Approximate values from a learned model for real and hypothetical materials (not calculations)

At the ML-r²SCAN level, the (201) facet of monoclinic Mg₄CuO₅ (space group C2/m) (from the bulk band edges) shows an EA of 2.84 eV. At the ML-HSE06 level, the (100) surface of LiGaH4 (space group Cmcm) (from the bulk band edges) shows an EA of 1.61 eV. According to ML-HSE06, the (20-1) surface of Al2Te5 (space group C2/m) (from the bulk band edges) has an EA of 3.70 eV. According to ML-r²SCAN, the (011̄2) facet of rhombohedral B₄O (space group R3̄m) (from the bulk band edges) has an EA of 3.74 eV.